These calculated values have been blurred a little, so none is exact.

Modelling interstitial H next to an O monovacancy (Hᵢ–V_O) in θ-alumina (C2/m) (remark: the atom fills the vacancy) with approximate HSE06, one finds that the binding energy for E_F at midgap (energy cost of separating the pair) is 2.26 eV.
The approximate r2SCAN number for the segregation energy per point defect of the O-decorated Cu Σ5(210) grain boundary (one O atom in each of interstitial voids 1, 2 and 3) is -0.82 eV.
The entry for HfN (100)/single-layer arsenene (remark: the sheet didn't stay whole) records the approximate r2SCAN+rVV10 work of adhesion W_adh for rigid separation as 1.51 J m-2.
The approximate HSE06 functional places the binding energy for neutral pair from neutral constituents (energy cost of separating the pair) for Ga substituting for Al next to Ca substituting for Al (GaAl–CaAl) in aluminum nitride at about -0.44 eV.
The approximate r2SCAN prediction for the diffusivity activation energy E_A of vacancy-mediated Ti diffusion on the Co sublattice in cobalt (P6₃/mmc, hcp) is about 2.6 eV.
Using approximate HSE06, we find that the ΔE (substituting for In in bulk InP, relative to the main interface site) for Ga- or In-site Sc at the In₀.₅Ga₀.₅As-on-InP(001) interface (1.43×10¹⁴ atoms/cm²) is 0.01 eV.
The entry for SrTiO3/LaAl0.5In0.5O3 on BiGa0.75Sc0.25O3(001) (remark: this method failed a lab check: barrier for electrons) records the approximate dielectric-dependent hybrid+SOC conduction-band offset (LaAl₀.₅In₀.₅O₃ minus SrTiO₃) as about 2.74 eV.
We report the approximate HSE06+SOC valence-band offset (InP minus In₀.₅₆₂₅Al₀.₄₃₇₅As₀.₂₅P₀.₇₅) for the InP/In₀.₅₆₂₅Al₀.₄₃₇₅As₀.₂₅P₀.₇₅ heterojunction on a (110) InP substrate as -0.16 eV.
